Estimates for ideal, clean interfaces

## L12 VRh3(111) on hexagonal AlB2(0001)
ML-predicted r2SCAN+rVV10 results
work per unit area to separate the interface into two free surfaces: 4.72 J/m²

## I-42m NiSi3P4(101) on P3121 GeO2(10-10)
ML-predicted r2SCAN+rVV10 results
work per unit area to separate the interface into two free surfaces: 2.45 J/m²

## cubic Nb3Sn(110) on tetragonal HfO2(100)
ML-predicted r2SCAN+rVV10 results
remark: this method failed a lab check: work of separation
work per unit area to separate the interface into two free surfaces: 2.45 J/m²

## Pnnm CrB4(100) on I-42d MgGeP2(100)
ML-predicted r2SCAN+rVV10 results
remark: this method failed a lab check: work of separation
work per unit area to separate the interface into two free surfaces: 2.92 J/m²

## Pm-3m CoAl(110) on Pna21 BiInO3(110)
ML-predicted r2SCAN+rVV10 results
remark: this method failed a lab check: work of separation
work per unit area to separate the interface into two free surfaces: 1.54 J/m²

## monoclinic Pd5B2(100) on orthorhombic TiSi(110)
ML-predicted r2SCAN+rVV10 results
work per unit area to separate the interface into two free surfaces: 3.03 J/m²

## Pm-3m ZrRu(110) on P21/c Ca3WO6(010)
ML-predicted r2SCAN+rVV10 results
remark: this method failed a lab check: work of separation
work per unit area to separate the interface into two free surfaces: 2.24 J/m²

## cubic CaS(100) on tetragonal Ca2ZnN2(001)
ML-predicted r2SCAN+rVV10 results
work per unit area to separate the interface into two free surfaces: 0.51 J/m²

## Zn(0001) deposited on cubic perovskite-type SrVO3(110)
ML-predicted r2SCAN+rVV10 results
remark: this method has passed no lab check, and failed one on pairs that react
reversible work per unit area to separate the interface into two free surfaces: 0.69 J/m²

## tetragonal BaMoO4(101) on TiO2(101) [I4_1/amd]
ML-predicted r2SCAN+rVV10 results
work per unit area to separate the interface into two free surfaces: 0.9 J/m²

## P4/mmm TiAl(110) on Fd-3m LaPt2(111)
ML-predicted r2SCAN+rVV10 results
work per unit area to separate the interface into two free surfaces: 2.81 J/m²

## cubic Nb3Sn(110) on orthorhombic ZrPtGe(100)
ML-predicted r2SCAN+rVV10 results
work per unit area to separate the interface into two free surfaces: 4.19 J/m²